Q: What does ML-DFT (r2SCAN) give for MgBeSnSiN$_{4}$ in Pc (at 300 K)?
A: The isotopically pure lattice thermal conductivity is 30.9 W m-1 K-1.

Q: What does ML-r²SCAN+rVV10 give for Sb$_{2}$S$_{7}$ in P2$_{1}$/c (at 300 K)?
A: The isotopically pure lattice thermal conductivity is 0.77 W m-1 K-1.

Task: estimate the ML-r²SCAN+rVV10 result for CaSn$_{3}$S$_{4}$ in R3 (at 300 K).
Answer: isotopically pure lattice thermal conductivity 1.23 W m-1 K-1

Task: estimate the ML-DFT (r2SCAN) result for Gd$_{2}$Mg$_{3}$Si$_{3}$O$_{12}$ in P$\bar{1}$ (at 300 K).
Answer: isotopically pure lattice thermal conductivity 3.01 W m-1 K-1

Q: What does ML-DFT (r2SCAN) give for lutetium disilicate in Pca2$_{1}$ (at 300 K)?
A: The isotopically pure lattice thermal conductivity is 5.5 W m-1 K-1.

Task: estimate the ML-r²SCAN+U result for KMnVO$_{4}$ in Cmcm (at 300 K).
Answer: isotopically pure lattice thermal conductivity 2.79 W m-1 K-1

Q: What does ML-r²SCAN+U give for YMgF$_{6}$ in R$\bar{3}$ (at 300 K)?
A: The isotopically pure lattice thermal conductivity is 2.35 W m-1 K-1.

Q: What does ML-DFT (r2SCAN) give for Ge$_{8}$Se$_{3}$S$_{9}$ in P4$_{2}$/mnm?
A: The κ$_{L}$ (avg., isotopically pure, 300 K, r2SCAN-BTE) is 1.71 W m-1 K-1.

Q: What does ML-r²SCAN+U give for ScV(SO$_{4}$)$_{2}$ in C2/m (at 300 K)?
A: The isotopically pure lattice thermal conductivity is 5.3 W m-1 K-1.

Q: What does ML-DFT (r2SCAN) give for disodium disulfide in Pnnm (at 300 K)?
A: The isotopically pure lattice thermal conductivity is 1.92 W m-1 K-1.

Q: What does ML-r²SCAN+rVV10 give for ScHg3As3O11 in P-1?
A: The κ$_{L}$ (avg., isotopically pure, 300 K, r2SCAN-BTE) is 1.36 W m-1 K-1.

Task: estimate the ML-r²SCAN+rVV10 result for InAl$_{2}$Sb$_{3}$ in Imm2 (at 300 K).
Answer: isotopically pure lattice thermal conductivity 18.1 W m-1 K-1